Estimated by a model fitted to DFT

Q: What does ML-predicted r²SCAN+rVV10 give for hexagonal Y5Ge3(10-10) on cubic YRh2(110)?
A: The work of separation is 3.51 J/m².

Q: What does ML-predicted r²SCAN+rVV10 give for P63/mmc Mg(0001) on Pm-3m ScF3(100) (remark: this method failed a lab check: work of separation)?
A: The work of separation is 0.55 J/m².

Task: estimate the ML-predicted r²SCAN+rVV10 result for cubic Na(100) on cubic Cr(110).
Answer: work of separation 1.3 J/m²

Task: estimate the ML-predicted r²SCAN+rVV10 result for hexagonal LaCu2(10-11) on cubic SrHg(110).
Answer: work of separation 1.52 J/m²

Q: What does ML-predicted r²SCAN+rVV10 give for cubic ScNi2(100) on orthorhombic W2C(111)?
A: The work of separation is 4.51 J/m².

Task: estimate the ML-predicted r²SCAN+rVV10 result for hexagonal NbN(10-11) on cubic Ba2MgWO6(111) (remark: this method failed a lab check: work of separation).
Answer: work of separation 1.97 J/m²

Q: What does ML-predicted r²SCAN+rVV10 give for cubic Ti3AlN(100) on hexagonal WC(10-11)?
A: The work of separation is 4.08 J/m².

Q: What does ML-predicted r²SCAN+rVV10 give for NbB(111) (CrB type) with a Ru(0001) overlayer (remark: this method has passed no lab check, and failed one on pairs that react)?
A: The work of separation is 5.29 J/m².

Task: estimate the ML-predicted r²SCAN+rVV10 result for Pm-3m ThRh3(110) on P6/mmm AlB2(0001).
Answer: work of separation 5.22 J/m²

Q: What does ML-predicted r²SCAN+rVV10 give for tetragonal V5Si3(110) on hexagonal CdSe(10-10) (remark: this method failed a lab check: work of separation)?
A: The work of separation is 1.89 J/m².

Q: What does ML-predicted r²SCAN+rVV10 give for La(111) on RuSi(110) (caesium chloride structure) (remark: this method has passed no lab check, and failed one on pairs that react)?
A: The work of separation is 2.74 J/m².

Task: estimate the ML-predicted r²SCAN+rVV10 result for TiSi2(111) (C49 structure) with a Tl(0001) overlayer (remark: this method has passed no lab check, and failed one on pairs that react).
Answer: work of separation 1.15 J/m²